the MoSi2(110)–ML TiS3 interface was studied in ML-r2SCAN+rVV10 with HSE06 band edges (remark: this method failed a lab check), where its electron barrier equals 0.16 eV.
Within ML-r2SCAN+rVV10 with HSE06 band edges, the IrTe2–ML HfSe2 interface (remark: this method failed a lab check) is found to have an electron barrier of 0.30 eV.
the Ru(0001)–ML SnS interface was studied in ML-r2SCAN+rVV10 with HSE06 band edges (remark: this method failed a lab check), where its electron barrier equals 0.82 eV.
Within ML-r2SCAN+rVV10 with HSE06 band edges, the TiN(100)–ML α-In2Se3 (octahedral In down) interface (remark: this method failed a lab check) is found to have an electron barrier of -0.55 eV.
the Sc(0001)–ML PtTe2 interface was studied in ML-r2SCAN+rVV10 with HSE06 band edges (remark: this method failed a lab check), where its electron barrier equals 1.00 eV.
the WSi2(110)–ML ZrSe3 interface was studied in ML-r2SCAN+rVV10 with HSE06 band edges (remark: this method failed a lab check), where its electron barrier equals 0.28 eV.
the TiN(110)–ML Bi2Te3 interface was studied in ML-r2SCAN+rVV10 with HSE06 band edges (remark: this method failed a lab check), where its electron barrier equals -0.88 eV.
Within ML-r2SCAN+rVV10 with HSE06 band edges, monolayer WSSe (S side down) on Mo(111) (remark: this method failed a lab check) is found to have an electron barrier of 0.65 eV.